crystal, space group, theory, electronic permittivity
NaAl3O6H2, R-3m, ML-r2SCAN, 2.85
monoclinic Cd2F6Sr, P21/m, ML-HSE06, 2.34